A fitted model's guesses for real and hypothetical materials (not calculations)

Au(001) on ThO2(110) by ML-r2SCAN+rVV10 (remark: this method failed a lab check) → work of separation 0.9 J/m²